Estimated by a model fitted to DFT

α-SnO (P4/nmm), substitutional Be on the Sn site and a single Cl interstitial on neighbouring sites
functional: surrogate HSE06
binding energy in the neutral charge state: 1.34 eV

β-Ga2O3 (C2/m), single Fe interstitial paired with the Ti-on-Ga substitution at nearest-neighbour distance
functional: ML-HSE06
remark: shallow levels aren't counted
energy of the +3/+2 transition below the conduction band bottom: 2.45 eV

InGaZnO4 (P2/m), vacant Ga site directly beside a single Ti atom replacing Ga, an ordered alloy
functional: estimated HSE06
remark: shallow levels aren't counted
position of the -1/-2 level above the VBM: 1.31 eV

4H-SiC (P63mc), B_C-Na_C pair
functional: ML-estimated HSE06
binding energy when E_F lies at mid-gap: 0.85 eV

polar orthorhombic HfO2 (Pca21), Ba on Hf's site next to interstitial Ni
functional: surrogate HSE06
complex binding energy for total charge -4: 0.07 eV

diamond-cubic Ge (Fd-3m), complex of a Be atom at an interstitial site and a F_i interstitial
functional: ML-predicted HSE06
Fermi-level-dependent binding energy at the valence band's top: 0.83 eV

wurtzite GaN, first-neighbour pair formed by F on the N sublattice and an interstitial O atom
functional: surrogate HSE06
complex binding energy for total charge +2: 0.68 eV

baddeleyite (ZrO2), Sn_Zr-W_Zr complex
functional: ML-HSE06
remark: shallow levels aren't counted
-2/-3 level, VBM-referenced: 5.16 eV

Si-I, nearest-neighbor pair of a cobalt atom at an interstitial site and substitutional silver on the silicon sublattice
functional: ML-estimated HSE06
remark: shallow levels aren't counted
0/-1 ionization level above the VBM: 0.8 eV

α-Al2O3, V_Al defect next to substitutional W on the Al site
functional: surrogate HSE06
remark: shallow levels aren't counted
ε(+2/+1) − E_V: 0.65 eV

zinc-blende GaAs, Al substituting for Ga in the first coordination shell of an extra Li atom between lattice sites
functional: ML-HSE06
binding energy evaluated at the conduction band's bottom: -0.06 eV

GeO2 (P3121), W interstitial with charge +4, α-quartz
functional: surrogate r2SCAN
migration barrier: 1.61 eV

CdTe (F-43m), -1 state of Sc on Cd moving with a neighbouring V_Cd, zinc-blende
functional: estimated HSE06
diffusion barrier: 1.21 eV

AlN, S on N moving with a neighbouring V_N, q = 0, wurtzite
functional: ML-estimated r2SCAN
activation energy for migration: 4.99 eV

2H-MoS2 (P63/mmc), 1NN complex of a single Si atom replacing Mo with the Re_Mo substitutional defect
functional: estimated HSE06
binding energy when E_F lies at mid-gap: 0.77 eV

ZB InP, aluminum replacing an indium atom next to beryllium in place of one indium atom
functional: ML-HSE06
equilibrium binding energy at mid-gap: -0.06 eV